According to ML-r²SCAN+rVV10, SrCaMgP2 in Cmc21, #36 has a CBM effective mass of 0.40 m₀.
According to ML-r²SCAN+rVV10, Ca8Bi5Cl in I-4 has a CBM effective mass of 0.50 m₀.
At the ML-DFT (r2SCAN) level, Sr3ZnRuO6 in R-3c, #167 shows a CBM effective mass of 7.5 m₀.
According to ML-DFT (r2SCAN), Hf3W2O12 in Pbcn has a CBM effective mass of 1.50 m₀.
At the ML-DFT (r2SCAN) level, Hf(SeO3)2 in P-3 shows a CBM effective mass of 1.29 m₀.
At the ML-r²SCAN+U level, Sr2CoMoO6 in Fm-3m, #225 shows a CBM effective mass of 2.02 m₀.
According to ML-r²SCAN+U, CuCa7Mn5Ti3O22 in P1, #1 has a CBM effective mass of 1.16 m₀.
According to ML-r²SCAN+rVV10, Cd3Pt(H2PO3)8·4H2O in P1 has a CBM effective mass of 2.61 m₀.
According to ML-DFT (r2SCAN), Cs2LiAlF6 in R-3m, #166 has a CBM effective mass of 0.49 m₀.
According to ML-DFT (r2SCAN), C28H24O4S4 in P-1, #2 has a CBM effective mass of 4.2 m₀.
At the ML-r²SCAN+rVV10 level, Sr2PaTl3Te3S3 in Cc, #9 shows a CBM effective mass of 13.4 m₀.
According to ML-DFT (r2SCAN), Sr2ZrF8 in Pnma, #62 has a CBM effective mass of 17.0 m₀.
According to ML-r²SCAN+rVV10, AsHF4 in P21/c has a CBM effective mass of 2.13 m₀.
According to ML-DFT (r2SCAN), Sr9Fe2N8 in C2/m, #12 has a CBM effective mass of 3.1 m₀.
At the ML-DFT (r2SCAN) level, PbSb2O6-type MnSb2O6 shows a CBM effective mass of 0.33 m₀.
According to ML-r²SCAN+rVV10, Cs12K3NaH16 in I4/mmm, #139 has a CBM effective mass of 0.62 m₀.